ML estimates for real and hypothetical materials (not first-principles results):

compound	method	density ρ [g/cm^3]
amorphous Ga17Si9Te74	an ML model of a learned potential	5.10
amorphous S24Si6Se70	an ML model of a learned potential	3.41
strontium titanium silicon oxide glass (Ti/(Sr+Ti+Si) = 0.4, Si/(Sr+Ti+Si) = 0.15)	an ML model of a learned potential	4.08
Si₀.₆₄Ti₀.₃₆Ox glass	an ML model of a learned potential	2.65
amorphous Si24Te76	an ML model of a learned potential	4.63
Si–As–Se glass (12 at.% Si, 7 at.% As and 81 at.% Se)	an ML model of a learned potential	3.75
SiTaTiON glass (25.4 at.% Si, 5.2 at.% Ta, 4.2 at.% Ti, 51.5 at.% O and 13.7 at.% N)	an ML model of a learned potential	3.34
SiLaON glass (24.6 at.% Si, 11.6 at.% La, 58.8 at.% O and 5.1 at.% N)	an ML model of a learned potential	3.76
amorphous As59Sr41 oxide	an ML model of a learned potential	4.10
amorphous As63La25Ti12 oxynitride with 39% N	an ML model of a learned potential	4.84
tantalum magnesium aluminum silicon oxide glass (Mg/(Ta+Mg+Al+Si) = 0.31, Al/(Ta+Mg+Al+Si) = 0.23, Si/(Ta+Mg+Al+Si) = 0.14)	an ML model of a learned potential	4.84
aluminum silicon yttrium scandium oxide glass (Si/(Al+Si+Y+Sc) = 0.26, Y/(Al+Si+Y+Sc) = 0.18, Sc/(Al+Si+Y+Sc) = 0.14)	an ML model of a learned potential	3.32
tantalum aluminum silicon oxide glass (Al/(Ta+Al+Si) = 0.18, Si/(Ta+Al+Si) = 0.15)	an ML model of a learned potential	5.46
Si–Sb–Te–Se glass (21 at.% Si, 4 at.% Sb, 69 at.% Te and 6 at.% Se)	an ML model of a learned potential	4.71
amorphous Si26S6Ga44Se24	an ML model of a learned potential	4.21
amorphous Ge21S57Se22	an ML model of a learned potential	2.74
Ga–Ge–S glass (10 at.% Ga, 38 at.% Ge and 52 at.% S)	an ML model of a learned potential	3.54
Ga–As–Te–Se glass (11 at.% Ga, 48 at.% As, 17 at.% Te and 24 at.% Se)	an ML model of a learned potential	4.81
Ge–As–Sb–Se–S glass (23 at.% Ge, 9 at.% As, 5 at.% Sb, 38 at.% Se and 25 at.% S)	an ML model of a learned potential	3.71
amorphous Si54Al30La16 oxide	an ML model of a learned potential	3.09
amorphous Ge10Sb6Te84	an ML model of a learned potential	5.69
amorphous Y66Si22La12 oxide	an ML model of a learned potential	4.80
magnesium silicon aluminum tantalum oxide glass (Si/(Mg+Si+Al+Ta) = 0.3, Al/(Mg+Si+Al+Ta) = 0.2, Ta/(Mg+Si+Al+Ta) = 0.18)	an ML model of a learned potential	3.88
amorphous Sc50As50 oxynitride with 38% N	an ML model of a learned potential	4.17